ML estimates.

When Cd(H₂SbO₂)₂ (space group C2/c) is calculated with ML-DD-r²SCANH with spin-orbit coupling, the energy by which the lowest direct gap exceeds the band gap with the DD-r2SCANH functional is 0.146 eV. When Rb₁₂Y₂Zn₃W₂O₁₇ (space group P2/m) is calculated with ML-DD-r²SCANH with spin-orbit coupling, the energy by which the lowest direct gap exceeds the band gap with the DD-r2SCANH functional is 0.050 eV. When NaNiInTe₃ (space group Cm) is calculated with ML-DD-r²SCANH with spin-orbit coupling, the energy by which the lowest direct gap exceeds the band gap with the DD-r2SCANH functional is 0.192 eV. We ran ML-DD-r²SCANH on Cs₂LuReN₄ (space group P2₁) and found that its energy by which the lowest direct gap exceeds the band gap with the DD-r2SCANH functional is 0.046 eV.